Machine-learning estimates, not calculations

surrogate HSE06 hybrid DFT run on ceria (CeO2) (Fm-3m, No. 225), V_O–Nb_Ce center (remark: shallow levels aren't counted) finished: (+/0) donor level above the valence band = 3.15 eV
ML-estimated HSE06 hybrid DFT run on cuprite (Cu2O), Ni_i–Sn_Cu center finished: E_bind (> 0 is attractive) for Sn_Cu (q = +1) + Ni_i (q = 0) -> (Sn_Cu-Ni_i) (q = +1) = 0.22 eV
ML-HSE06 hybrid DFT run on GaAs, F_i–V_Ga center (remark: shallow levels aren't counted) finished: (2−/3−) triple acceptor level above the valence band = 1.17 eV
ML-HSE06 hybrid DFT run on m-HfO2, Si_Hf–O_Hf center finished: E_bind (> 0 is attractive) for O_Hf (q = -1) + Si_Hf (q = 0) -> (O_Hf-Si_Hf) (q = -1) = 0.96 eV
ML-HSE06 hybrid DFT run on ZnO, Cr_i–S_O center finished: E_bind (> 0 is attractive) for S_O (q = 0) + Cr_i (q = +1) -> (S_O-Cr_i) (q = +1) = 0.09 eV
ML-estimated HSE06 hybrid DFT run on rutile SnO2 (P42/mnm, No. 136), Mg_Sn–Cu_Sn center finished: E_bind (> 0 is attractive) for neutral defects = 1.46 eV
ML-predicted HSE06 hybrid DFT run on CaF2 (Fm-3m), Ga on Ca's site next to interstitial Cu finished: E_bind (> 0 is attractive) for Ga_Ca (q = -1) + Cu_i (q = +1) -> (Ga_Ca-Cu_i) (q = 0) = 1.75 eV
ML-HSE06 hybrid DFT run on monoclinic Ga2O3, O_i–Mo_Ga center (remark: shallow levels aren't counted) finished: (+/0) donor level above the valence band = 2.63 eV
ML-predicted HSE06 hybrid DFT run on monoclinic ZrO2, Be_i–C_O center finished: E_bind (> 0 is attractive) for neutral defects = 4.93 eV
ML-HSE06 hybrid DFT run on tetragonal SrTiO3 (I4/mcm), C on O's site next to Ca on Ti's site (remark: shallow levels aren't counted) finished: (−/2−) double acceptor level above the valence band = 2.77 eV
surrogate HSE06 hybrid DFT run on sinoite (Si2N2O), N_O–K_Si center finished: E_bind (> 0 is attractive) for n-type limit, EF = Ec = -1.96 eV
ML-predicted r2SCAN meta-GGA run on fluorite-type CoSi2 (Fm-3m, No. 225), vacancy-assisted diffusion of substitutional Sc on Si sites finished: migration barrier = 2 eV
ML-estimated HSE06 hybrid DFT run on β-SiC, O_Si–Bi_Si center finished: E_bind (> 0 is attractive) for Bi_Si (q = +1) + O_Si (q = 0) + e⁻ -> (Bi_Si-O_Si) (q = 0) = 1.1 eV
ML-HSE06 hybrid DFT run on GaN, K_Ga–In_Ga center (remark: shallow levels aren't counted) finished: (+/0) donor level below the conduction band = 2.84 eV
ML-predicted HSE06 hybrid DFT run on Ge, O_Ge–N_Ge center finished: E_bind (> 0 is attractive) for N_Ge (q = 0) + O_Ge (q = +1) -> (N_Ge-O_Ge) (q = +1) = 2.5 eV
ML-r2SCAN meta-GGA run on garnet Y3Al5O12 (Ia-3d, No. 230), La hopping between interstitial positions, q = +3 finished: migration barrier = 1.67 eV
estimated HSE06 hybrid DFT run on zircon-type HfSiO4, Ti_Hf–S_O center (remark: shallow levels aren't counted) finished: (2+/0) transition level above the valence band = 1.68 eV
ML-HSE06 hybrid DFT run on α-BeO, V_O–Li_Be center finished: E_bind (> 0 is attractive) for neutral defects = 4.82 eV
ML-predicted r2SCAN meta-GGA run on InP (F-43m), Se migration by the vacancy mechanism, zinc-blende, on P's site, paired with a vacancy of P, charge +1 finished: migration barrier = 2.25 eV
ML-estimated r2SCAN meta-GGA run on orthorhombic NiSi (Pnma, No. 62), vacancy-assisted diffusion of substitutional Sb on Ni sites finished: migration barrier = 2.5 eV
ML-predicted HSE06 hybrid DFT run on GaP, O_i–W_Ga center (remark: shallow levels aren't counted) finished: (0/−) acceptor level above the valence band = 1.88 eV
ML-estimated HSE06 hybrid DFT run on sapphire (Al2O3), Lu_Al–C_O center finished: E_bind (> 0 is attractive) for C_O (q = +3) + Lu_Al (q = 0) -> (C_O-Lu_Al) (q = +3) = 0.72 eV
ML-predicted HSE06 hybrid DFT run on AlN, O_i–Zr_Al center finished: E_bind (> 0 is attractive) for neutral defects = 2.38 eV
estimated HSE06 hybrid DFT run on rutile TiO2 (P42/mnm), Sn on Ti's site next to interstitial Cr (remark: shallow levels aren't counted) finished: (3+/2+) triple donor level above the valence band = 1.65 eV
ML-estimated r2SCAN meta-GGA run on Ru (P63/mmc), B migration by the vacancy mechanism, hcp, on Ru's site, paired with a vacancy of Ru finished: migration barrier = 1.59 eV
surrogate HSE06 hybrid DFT run on diamond cubic Si (Fd-3m), interstitial Li next to interstitial N finished: E_bind (> 0 is attractive) for neutral defects = 1.66 eV
surrogate HSE06 hybrid DFT run on c-In2O3, F_i–Cl_O center (remark: shallow levels aren't counted) finished: (+/0) donor level below the conduction band = 2.1 eV
ML-HSE06 hybrid DFT run on 2H-WSe2 (P63/mmc, No. 194), V_W–Zr_W center finished: E_bind (> 0 is attractive) for Zr_W (q = -1) + V_W (q = 0) -> (Zr_W-V_W) (q = -1) = 1.14 eV
ML-HSE06 hybrid DFT run on ordered Hf0.5Zr0.5O2 (Pc, No. 7), W_Zr–Al_Hf center, chemically ordered alloy finished: E_bind (> 0 is attractive) for neutral defects = 2.87 eV
estimated HSE06 hybrid DFT run on h-BN (P63/mmc), interstitial Mn next to interstitial Ni finished: E_bind (> 0 is attractive) for Mn_i (q = 0) + Ni_i (q = -1) -> (Mn_i-Ni_i) (q = -1) = 2.47 eV
ML-HSE06 hybrid DFT run on zinc-blende Si0.5Ge0.5 (F-43m, No. 216), Pt_Si–Au_Si center, chemically ordered alloy finished: E_bind (> 0 is attractive) for neutral defects = 0.43 eV
ML-predicted HSE06 hybrid DFT run on GaSb, B hopping between interstitial positions, q = 0 finished: migration barrier = 0.72 eV